ML estimates (not simulated directly).

Compound; Symmetry; Theory; Heat of formation [eV atom⁻¹]
Sr2ScSbO6; P213; ML-r2SCAN+U; -3.01
ScCaRbBr6; #163; ML-r2SCAN+rVV10; -2.09
Cr5O12; #230; ML-r2SCAN+U; -1.78
ZrCrLi2O4; #10; ML-r²SCAN; -2.62
V5SiC2; #140; ML-LDA; -0.72
Ta3NpB4Se16; #147; ML-r²SCAN; -0.63
Pt5Pd2Cr; #139; ML-r²SCAN; -0.18
Zr3Cu4Mg2; P4122; ML-r²SCAN; -0.12
AuIr2Mg3La3; #82; ML-r²SCAN; -0.64
ZnTlSc3Si8; #47; ML-r²SCAN; -0.29
Tl2Cu5F12; #12; ML-r²SCAN; -1.78
Sn2Cs3Br7; #139; ML-r2SCAN+rVV10; -1.46
CuK2As2O7; #113; ML-r2SCAN+U; -1.61
EuCr2P4Se14; #2; ML-r2SCAN+U; -0.53
NiBa2C; #55; ML-r²SCAN; -0.06
Sr3PtIn3Ge2; P-62m; ML-r²SCAN; -0.71